Values estimated by a neural network for real and hypothetical materials (not first-principles results)

[ML-HSE06 hybrid DFT] Zn2SiO4 in Pnma, Nb on Zn's site (remark: further charges may be stable): transition level above valence band (0/-1) = 4.91 eV
[ML-r2SCAN with HSE06 band edges] Hf3GeO8 in I-42m, #121, Si substituting for Hf (SiHf) (remark: further charges may be stable): transition level above valence band (0/-1) = 5.10 eV
[ML-r2SCAN with HSE06 band edges] CaMg3SiN4 in I41/a, Al on Si's site (remark: further charges may be stable): transition level above valence band (0/-1) = 0.70 eV
[ML-r2SCAN with HSE06 band edges] NbTaNa2O4 in P-3m1, #164, Pd substituting for Na (PdNa) (remark: further charges may be stable): transition level above valence band (0/-1) = 0.96 eV
[ML-HSE06 hybrid DFT] Mg2Ge3Te4As3P3 in Fdd2, #43, Li substituting for Mg (LiMg) (remark: further charges may be stable): transition level above valence band (0/-1) = 0.03 eV
[ML-HSE06 hybrid DFT] Ag2ZnSiTe4 in I-4, S on Te's site (remark: further charges may be stable): transition level above valence band (0/-1) = 1.60 eV
[ML-DD-RSH-CAM] barium trisulfide in P-421m, #113, As substituting for S (AsS) (remark: further charges may be stable): transition level above valence band (0/-1) = 1.53 eV
[ML-DD-RSH-CAM] Al2GaN3 in Cc, #9, Mg substituting for Ga (MgGa) (remark: further charges may be stable): transition level above valence band (0/-1) = 1.22 eV
[ML-r2SCAN with HSE06 band edges] gadolinium oxide in P21/m, #11, Li substituting for Gd (LiGd) (remark: further charges may be stable): transition level above valence band (0/-1) = 0.96 eV
[ML-DD-RSH-CAM] antimony(III) oxyfluoride in Pnma, #62, N substituting for O (NO) (remark: further charges may be stable): transition level above valence band (0/-1) = 1.64 eV
[ML-HSE06 hybrid DFT] gallium nitride in P63mc, #186, Mg substituting for Ga (MgGa) (remark: further charges may be stable): transition level above valence band (0/-1) = 0.22 eV
[ML-r2SCAN with HSE06 band edges] FeAsS in P21/c, N on S's site (remark: further charges may be stable): transition level above valence band (0/-1) = 0.86 eV
[ML-DD-RSH-CAM] Ga3ScLu2O9 in P63cm, #185, O-site vacancy (VO) (remark: further charges may be stable): transition level above valence band (0/-1) = 6.13 eV
[ML-HSE06 hybrid DFT] Ag2GeTe3 in Cmc21, #36, Ag-site vacancy (VAg) (remark: further charges may be stable): transition level above valence band (0/-1) = 0.05 eV
[ML-DD-RSH-CAM] tin disulfide in R-3m, #166, S-site vacancy (VS) (remark: further charges may be stable): transition level above valence band (0/-1) = 2.41 eV
[ML-DD-RSH-CAM] HgCu2GeS4 in Pmn21, #31, C substituting for S (CS) (remark: further charges may be stable): transition level above valence band (0/-1) = 1.18 eV